# Surrogate-model predictions for materials that may not exist (not first-principles results)

Ti3Ga8Fe3B4Ir6(211) slab [C2, monoclinic]
functional: ML-RPBE
adsorption energy of CO by RPBE: -1.66 eV

Hf8Ti12Fe2Co3N15(11-20) slab [R3m, rhombohedral]
functional: ML-RPBE
adsorption energy of S by RPBE: -2.80 eV

FeZrBr6(10-12) slab [P-31c, trigonal]
functional: ML-r2SCAN+rVV10
surface energy: 0.20 J/m2

amorphous La2O3-Al2O3-ZrO2 (molar ratio 49.6:18.5:31.9)
functional: ML-r2SCAN+rVV10
remark: a learned potential made the glass
formation energy: -3.63 eV/atom

NaCr2As2S4 [P-3m1], neutral Cr vacancy, Cr-rich
functional: ML-r2SCAN meta-GGA
formation energy: 3.74 eV

amorphous MgO-SiO2-Ta2O5-Al2O3 (molar ratio 53.1:33.9:9.6:3.4)
functional: ML-r2SCAN meta-GGA
remark: a learned potential made the glass
formation energy: -2.95 eV/atom

Fe13O20(001) slab [I41/a, tetragonal]
functional: ML-r2SCAN+U+rVV10
surface energy: 1.26 J/m2

amorphous In65Te21Nb14
functional: ML-r2SCAN+rVV10
remark: a learned potential made the glass
Young's modulus: 43.7 GPa

Cs5CuBi2(01-18) slab [R-3m, rhombohedral], from the bulk band edges
functional: ML-r2SCAN+rVV10
ionization potential: 1.96 eV

monolayer GaS on Bi(01-12)
functional: ML-r2SCAN+rVV10
unrelaxed work of separation: 0.27 J/m²

Ti3Ir2In3 [P-62m, hexagonal]
functional: ML-r2SCAN meta-GGA
bulk modulus: 146 GPa

Hf6LiGa2 [P-62m, hexagonal], neutral Ga monovacancy, Ga-rich limit
functional: ML-r2SCAN meta-GGA
formation energy: 3.39 eV

Zr6MoPd [Pbca, orthorhombic]
functional: ML-r2SCAN meta-GGA
formation energy: -0.15 eV/atom

Ag3La/amorphous Al2O3
functional: ML-r2SCAN meta-GGA
remark: a learned potential made the glass
unrelaxed work of separation: 1.97 J/m²

β-Al0.5In0.25Ga1.25O3/β-AlGaO3, coherently strained to (−201)-oriented β-Al1.5In0.5O3
functional: an ML model of a dielectric-dependent hybrid + spin-orbit coupling
remark: this method failed a lab check
hole barrier from the first layer into the second: 0.33 eV

BeTe(110) with an YIr2 overlayer
functional: ML-r2SCAN meta-GGA
interface energy: 0.32 J/m²